compound & symmetry & system & method & remark & result \\
\hline
HfS2(0001) grown on rhombohedral Al2O3(01-12) & - & - & ML-r2SCAN+rVV10 & this method failed a lab check & work of separation 0.41 J/m² \\
cubic Be27TeS26 & F-43m, #216 & 300 K & ML-r2SCAN+rVV10 & - & isotopically pure lattice thermal conductivity 64 W/(m K) \\
Nb0.8Dy0.2O2.3 on top of 4H-SiC & - & - & ML-r2SCAN with hybrid band edges & a learned potential made the glass; this method failed a lab check; 4f levels left out & electron barrier -0.22 eV \\
orthorhombic RhW7Se16 & Amm2, #38 & - & ML-r2SCAN meta-GGA & - & shear modulus 26.7 GPa \\
trigonal Cr2IrPt & P-3m1, #164 & - & ML-r2SCAN meta-GGA & - & predicted band gap 0.00 eV \\
rhombohedral NiZrF6 & R-3, #148 & - & ML-r2SCAN+rVV10 & - & formation energy -3.38 eV/atom \\
hexagonal Ce3AlVS7 & P63, #173 & - & ML-r2SCAN meta-GGA & without LO-TO splitting & highest zone-center phonon frequency 469 cm-1 \\
trigonal Na3SmSb2 & P-3m1, #164 & (0001) face & ML-r2SCAN meta-GGA & 4f levels left out & ionization energy 2.58 eV \\
monoclinic Gd3Nb4O3 & C2/m, #12 & (100) face & ML-r2SCAN meta-GGA & - & work function 2.87 eV \\
Zr30In5CBi18 & R-3m & - & ML-r2SCAN meta-GGA & - & bulk modulus 103 GPa \\
trigonal Al8V3O4 & P-3m1, #164 & - & ML-r2SCAN+rVV10 & - & bulk modulus 138 GPa \\
monoclinic ZrNbMn4 & C2/c, #15 & - & ML-r2SCAN meta-GGA & - & bulk modulus 87 GPa \\